Estimates for ideal, clean interfaces

[ML-r2SCAN+rVV10] TiAl(110) on top of TmMg(110): work per unit area to separate the interface into two free surfaces = 2.38 J/m2
[ML-r2SCAN+rVV10] SrBi2Ta2O9(100) on top of Cu2ZnSnS4(100): work per unit area to separate the interface into two free surfaces = 0.92 J/m2
[ML-r2SCAN+rVV10] CuPd(110) on a ReB2(11−20) (rhenium diboride structure) substrate (remark: this method has passed no lab check, and failed one on pairs that react): reversible work per unit area to separate the interface into two free surfaces = 4.3 J/m2
[ML-r2SCAN+rVV10] Nb(110) on an Al2SiO5(001) (andalusite structure) substrate (remark: this method failed a lab check: a work of adhesion's change between two substrates): reversible work per unit area to separate the interface into two free surfaces = 1.63 J/m2